Ca3PdGe3 (space group C2/m)
functional: ML-r²SCAN+rVV10
estimated band gap: 0.0 eV